# Surrogate-model predictions (not simulated directly)

With ML-r2SCAN with HSE06 band edges, we obtain for Cd on Mg's site in Mg2CdP2 in P3m1 (in the growth that favours it most) (remark: further charges may be stable) a formation energy ΔEf with the Fermi level at the center of the bandgap of 0.11 eV.
Calculations on K on Ba's site in BaGeTeO6 in P-6c2 (in the growth that favours it most) with ML-r2SCAN with HSE06 band edges (remark: further charges may be stable) yield a formation energy ΔEf with the Fermi level at the center of the bandgap of 0.62 eV.
With ML-r2SCAN with HSE06 band edges, we obtain for Cl incorporated on the Se sublattice in Sr₂Zn₂O₂SeS in P3m1 (defect formation energy minimized over growth conditions) (remark: further charges may be stable) a formation energy ΔEf with the Fermi level at the center of the bandgap of 0.23 eV.
With ML-r2SCAN with HSE06 band edges, we obtain for vanadium incorporated on the Ga sublattice in AgGa₃As₂Se₂ in P4̄m2 (defect formation energy minimized over growth conditions) (remark: further charges may be stable) a formation energy ΔEf with the Fermi level at the center of the bandgap of 1.06 eV.
Calculations on Rh incorporated on the Sn sublattice in TiSn₇O₁₆ in Immm with an ML model of the study of a defect (r2SCAN, against HSE06's band edges) (remark: further charges may be stable) yield a defect formation energy at mid-gap under the most favorable growth conditions of 0.67 eV.
With an ML model of the study of a defect (r2SCAN, against HSE06's band edges), we obtain for H in an interstitial position in NaLi₃B₄C₄ in P3̄m1 (remark: further charges may be stable) a defect formation energy at mid-gap under the most favorable growth conditions of 1.64 eV.
With ML-r2SCAN with HSE06 band edges, we obtain for S vacancy in FeIn2S4 in Fd-3m (in the growth that favours it most) (remark: further charges may be stable) a formation energy ΔEf with the Fermi level at the center of the bandgap of 1.34 eV.
Calculations on F incorporated on the Se sublattice in Rb₂GeSe₃ in P1̄ (defect formation energy minimized over growth conditions) with ML-r2SCAN+rVV10 with HSE06 band edges (remark: further charges may be stable) yield a formation energy ΔEf with the Fermi level at the center of the bandgap of 1.09 eV.